Machine-learning estimates, not calculations

## CrB-type TaB (010)/tetragonal Sn (110) stack
ML-r2SCAN+rVV10 results
work per unit area to separate the interface into two free surfaces: 3.46 J m⁻²

## B2 TmTl (110)/corundum-type Mg4Nb2O9 (0001) stack
ML-r2SCAN+rVV10 results
remark: this method failed a lab check: work of separation
work per unit area to separate the interface into two free surfaces: 1.38 J m⁻²

## anti-ThCr2Si2-type Gd2BiO2 (101)/orthorhombic IrGe (001) stack
ML-r2SCAN+rVV10 results
work per unit area to separate the interface into two free surfaces: 1.61 J m⁻²

## B32 LiGa (111)/monoclinic NbSb2 (20-1) stack
ML-r2SCAN+rVV10 results
work per unit area to separate the interface into two free surfaces: 1.05 J m⁻²

## rhombohedral SmSI (0001)/cubic PbSe (111) stack
ML-r2SCAN+rVV10 results
work per unit area to separate the interface into two free surfaces: 0.26 J m⁻²

## F-43m BAs(111)A on Fm-3m CaF2(111)
ML-r2SCAN+rVV10 results
work per unit area to separate the interface into two free surfaces: 0.36 J m⁻²

## monoclinic MoO2 (010)/cubic Ca3BiN (110) stack
ML-r2SCAN+rVV10 results
remark: this method failed a lab check: work of separation
work per unit area to separate the interface into two free surfaces: 1.24 J m⁻²

## Ti-terminated Ti2GaC (0001)/CuAu (101) interface
ML-r2SCAN+rVV10 results
remark: this method has passed no lab check, and failed one on pairs that react
reversible work per unit area to separate the interface into two free surfaces: 4.08 J m⁻²

## Fm-3m CoSi2(111) on I4/mmm VNi3(101)
ML-r2SCAN+rVV10 results
work per unit area to separate the interface into two free surfaces: 4.97 J m⁻²

## L12 PaIr3 (100)/cubic CdS (100) stack
ML-r2SCAN+rVV10 results
remark: this method failed a lab check: work of separation
work per unit area to separate the interface into two free surfaces: 2.78 J m⁻²

## S-terminated Ti2SC (0001)/Ba (110) interface
ML-r2SCAN+rVV10 results
remark: this method has passed no lab check, and failed one on pairs that react
reversible work per unit area to separate the interface into two free surfaces: 2.35 J m⁻²

## α-W (100)/tetragonal V8N (100) stack
ML-r2SCAN+rVV10 results
work per unit area to separate the interface into two free surfaces: 6.29 J m⁻²

## rhombohedral La4Ti3O12 (0001)/layered LiNbO2 (0001) stack
ML-r2SCAN+rVV10 results
work per unit area to separate the interface into two free surfaces: 1.58 J m⁻²

## P-6m2 WC(11-20) on Pm-3m HfIr3(111)
ML-r2SCAN+rVV10 results
work per unit area to separate the interface into two free surfaces: 5.84 J m⁻²

## Fm-3m PrH2(111) on C2/m Ni3Sn4(20-1)
ML-r2SCAN+rVV10 results
work per unit area to separate the interface into two free surfaces: 1.81 J m⁻²

## MgTiO3 (0001)/W (110) interface
ML-r2SCAN+rVV10 results
remark: this method failed a lab check: a work of adhesion's change between two substrates
reversible work per unit area to separate the interface into two free surfaces: 1.37 J m⁻²

## CrVO4-type InVO4 (010)/rhombohedral InGaZnO4 (11-20) stack
ML-r2SCAN+rVV10 results
work per unit area to separate the interface into two free surfaces: 0.7 J m⁻²

## orthorhombic Zr3AlN (001)/tetragonal Mo3B2 (201) stack
ML-r2SCAN+rVV10 results
work per unit area to separate the interface into two free surfaces: 3.8 J m⁻²

## P63/mmc PtSn(10-10) on Fd-3m Ge(100)
ML-r2SCAN+rVV10 results
remark: this method failed a lab check: work of separation
work per unit area to separate the interface into two free surfaces: 1.89 J m⁻²

## cubic SrPd2 (100)/tetragonal Cr5B3 (101) stack
ML-r2SCAN+rVV10 results
work per unit area to separate the interface into two free surfaces: 3.2 J m⁻²

## hexagonal Nb2GaC (0001)/trigonal ZrTe2 (0001) stack
ML-r2SCAN+rVV10 results
work per unit area to separate the interface into two free surfaces: 1.98 J m⁻²

## α-Th (111)/hexagonal Ho (0001) stack
ML-r2SCAN+rVV10 results
work per unit area to separate the interface into two free surfaces: 2.58 J m⁻²

## SrVO3 (110)/Ba (110) interface
ML-r2SCAN+rVV10 results
remark: this method has passed no lab check, and failed one on pairs that react
reversible work per unit area to separate the interface into two free surfaces: 1.47 J m⁻²

## rhombohedral Bi (01-12)/hexagonal WC (11-20) stack
ML-r2SCAN+rVV10 results
work per unit area to separate the interface into two free surfaces: 2.28 J m⁻²